Machine-learning estimates, not calculations

{"formula": "Pm-3m Ni3Si(100) on I4/mcm Nb5Si3(110)", "xc": "estimated r2SCAN+rVV10", "interface separation energy [J m⁻²]": 5.2}
{"formula": "Pmmn Cu3Al(021) on P63/mmc Ru(10-10)", "xc": "estimated r2SCAN+rVV10", "interface separation energy [J m⁻²]": 4.7}
{"formula": "Ti₃AlN(111) on top of magnesium silicide (111)", "xc": "estimated r2SCAN+rVV10", "remark": "this method failed a lab check: work of separation", "interface separation energy [J m⁻²]": 1.7}
{"formula": "P63/mmc Na3Sb(0001) on P-3m1 Li2CeP2(0001)", "xc": "estimated r2SCAN+rVV10", "interface separation energy [J m⁻²]": 0.5}